Machine-learning estimates, not calculations

At the ML-predicted r2SCAN+rVV10 level, barium hexafluoronickelate(IV) (10-10)/AgScO2(01-12) shows a separation work of 0.67 J/m2.

According to ML-predicted r2SCAN+rVV10, P42/n Nb3Si(100) on P-6m2 WN(10-10) has a separation work of 2.79 J/m2.

According to ML-predicted r2SCAN+rVV10, calcium fluoride (110)/BiAlO3(11-20) has a separation work of 1.18 J/m2.

According to ML-predicted r2SCAN+rVV10, tetragonal molybdenum dioxide (100)/Mo3Ge(110) has a separation work of 3.03 J/m2.

According to ML-predicted r2SCAN+rVV10, Fm-3m Pb(100) on P42/mnm V8N(100) has a separation work of 2.52 J/m2.

According to ML-predicted r2SCAN+rVV10, BaPdS2(010)/barium zincate (10-10) has a separation work of 1.27 J/m2.

At the ML-predicted r2SCAN+rVV10 level, Nb3Si(100)/zirconium disilicide (010) shows a separation work of 4.02 J/m2.

At the ML-predicted r2SCAN+rVV10 level, magnesium indium sulfide (100)/Ba3GeO(010) shows a separation work of 1.77 J/m2.

According to ML-predicted r2SCAN+rVV10, Al3Sc(111) in contact with FeB-type titanium monoboride (210) (remark: this method has passed no lab check, and failed one on pairs that react) has an ideal work of separation (W_sep) of 3.42 J/m2.

According to ML-predicted r2SCAN+rVV10, I4/mcm Cr5B3(001) on I41md TaAs(001) has a separation work of 5.65 J/m2.

At the ML-predicted r2SCAN+rVV10 level, copper(II) sulfide (0001)/gallium(III) selenide (010) (remark: this method failed a lab check: work of separation) shows a separation work of 0.61 J/m2.

At the ML-predicted r2SCAN+rVV10 level, rubidium sulfide (111)/osmium monosilicide (110) shows a separation work of 0.82 J/m2.